Estimated by a model fitted to DFT

| Formula | Functional | Work of separation [J/m²] |
|---|---|---|
| orthorhombic Pd7Se4(110)/body-centered tetragonal indium(001) junction | ML-r²SCAN+rVV10 | 1.96 |
| cubic tantalum carbide (100)/trigonal tantalum hemicarbide (0001) junction | ML-r²SCAN+rVV10 | 4.08 |